Within ML-DFT-r2SCAN, V5Nb4Fe (P4/mmm) is found to have a R(450 nm) of 54.9 %.
Sr₂LaSb₂ (P3̄m1) was studied in ML-r2SCAN+rVV10, where its R(450 nm) equals 38.3 %.
Within ML-r2SCAN+rVV10, Cr2MnAs2 (P4/nmm) is found to have a R(450 nm) of 42.8 %.
MgGa₃Al₄ (P4/mmm) was studied in ML-DFT-r2SCAN, where its R(450 nm) equals 90.1 %.
LaSbOTe2 (P4/nmm) was studied in ML-r2SCAN+rVV10, where its R(450 nm) equals 43.1 %.
Ni₂RuInC (P4/mmm) was studied in ML-DFT-r2SCAN, where its R(450 nm) equals 39.4 %.
HfTiCo₁₄Si₃ (Amm2) was studied in ML-DFT-r2SCAN, where its R(450 nm) equals 56.1 %.
TiRh3Al2 (P4/mmm) was studied in ML-DFT-r2SCAN, where its R(450 nm) equals 46.4 %.
MnCr2Sb2MoSe12 (P-4) was studied in ML-r2SCAN+rVV10, where its R(450 nm) equals 38.8 %.
Within ML-DFT-r2SCAN, La₂Bi₃Ge₂ (C2/m) is found to have a R(450 nm) of 55.4 %.
Ca₈Ru₂Au (Imm2) was studied in ML-DFT-r2SCAN, where its R(450 nm) equals 53.7 %.
Ca2Cu9Au (Imm2) was studied in ML-DFT-r2SCAN, where its R(450 nm) equals 56.2 %.